# Approximate values from a learned model (not calculations)

compound	space group	case	functional	remark	result
Ti3Sb on β-Ga2O3(100)	-	-	ML-r²SCAN with HSE06 band edges	this method failed a lab check	electron barrier 0.0 eV
Zr$_2$ScC$_2$	Immm, #71	(010)-oriented surface	ML-r²SCAN	-	work function 3.3 eV
NiSi(011)/SnS$_2$(0001) interface	-	-	ML-r²SCAN+rVV10 with HSE06 band edges	this method failed a lab check	electron barrier 0.5 eV
Zn$_3$V$_8$Sr$_3$	C2/m, #12	-	ML-r²SCAN	-	predicted band gap 0.0 eV
pyrochlore Sn$_2$Lu$_2$O$_7$	-	-	ML-r²SCAN	-	static dielectric constant 21
GaB$_2$TeP$_2$H$_9$	R3m, #160	-	ML-r²SCAN+rVV10	-	hole mass 1.6 m_e
In$_{0.625}$Al$_{0.25}$Ga$_{0.125}$As/AlSb$_{0.3125}$As$_{0.6875}$ heterojunction, pseudomorphic on InP(001)	-	-	ML-HSE06 + SOC	this method failed a lab check	hole barrier from the first layer into the second 0.0 eV
Ba2Mg(NbS4)2	P21/c	-	ML-r²SCAN+U	-	hole mass 3.0 m_e
MnCoGa4	I4/m	(110) surface	ML-r²SCAN	-	work function 4.3 eV
Ru$_8$LiN	P3m1, #156	-	ML-r²SCAN	-	shear modulus 136 GPa
TlCu3S2	P21/c	-	ML-HSE	-	predicted band gap 1.2 eV
V$_8$ZnMg$_7$O$_{16}$	P$\bar{1}$, #2	-	ML-HSE	-	formation energy -2.5 eV per atom
AlZnAsSe	R3m, #160	-	ML-r²SCANh	-	electronic permittivity 7.0
CsPO$_2$F$_2$	Pnma, #62	(100)-oriented surface	ML-GGA-PBEsol	-	surface energy 0.1 J/m²
NiW11N12	R3	-	ML-r²SCAN	-	shear modulus 199 GPa
SiO$_2$/HfO$_2$ (amorphous, dipole layer: Pm oxide, cation dose: 10.9×10¹⁴/cm²)	-	-	ML-r²SCAN	a learned potential made the glass; this method failed a lab check; the HfO2 is largely crystalline	threshold shift -0.55 V